Surrogate-model predictions

ML-predicted HSE06 run on zinc-blende SiGe in F-43m, Ag-on-Ge substitution in the first coordination shell of Sr on the Ge sublattice, an ordered alloy (remark: shallow levels aren't counted) finished: transition level above valence band (-1/-2) = 0.87 eV
surrogate HSE06 run on HfO2 in Pca21, complex of substitutional Be on the Hf sublattice and W on the Hf site (remark: shallow levels aren't counted) finished: transition level above valence band (-2/-3) = 5.1 eV
ML-estimated HSE06 run on monoclinic ZrO2, Sr-on-Zr substitution in the first coordination shell of an interstitial Zr atom (remark: shallow levels aren't counted) finished: ε(+2/+1) above the valence band maximum = 3.66 eV
ML-HSE06 run on Ge-I, Cd at a site normally held by Ge in the first coordination shell of a single O interstitial (remark: shallow levels aren't counted) finished: energy of the 0/-1 transition above the valence band top = 0.07 eV
estimated HSE06 run on 4H-SiC in P63mc, Cl at an interstitial site adjacent to substitutional As on the Si site (remark: shallow levels aren't counted) finished: location of ε(+2/0) above the valence band edge = 1.89 eV
ML-estimated HSE06 run on wurtzite AlN, Lu atom occupying an Al site paired with a Na_i interstitial (remark: shallow levels aren't counted) finished: ε(+1/-1) above the valence band maximum = 5.23 eV
ML-HSE06 run on hafnon, HfSiO4, N substituting for O and an extra Na atom between lattice sites side by side (remark: shallow levels aren't counted) finished: (0/-2) level measured from the valence band maximum = 6.63 eV
surrogate HSE06 run on Si2N2O in Cmc21, C at an interstitial site paired with an interstitial Li atom at nearest-neighbour distance (remark: shallow levels aren't counted) finished: E(+1/0) − E_VBM = 3.08 eV
surrogate HSE06 run on zinc-blende BAs, complex of gallium on the boron site and interstitial chlorine (remark: shallow levels aren't counted) finished: transition level above valence band (0/-1) = 1.1 eV
estimated HSE06 run on Si-I, Mg_Si-Fe_i pair (remark: shallow levels aren't counted) finished: transition level for 0/-1 relative to the VBM = 0.69 eV
surrogate HSE06 run on alpha-quartz SiO2 in P3221, complex of a germanium atom occupying a silicon site and phosphorus in place of one silicon atom (remark: shallow levels aren't counted) finished: +1/-1 ionization level above the VBM = 5.52 eV
ML-estimated HSE06 run on zircon-type ZrSiO4, nearest-neighbour configuration of an empty O lattice site and a single Re atom replacing Si (remark: shallow levels aren't counted) finished: E(+5/+4) − E_VBM = 1.52 eV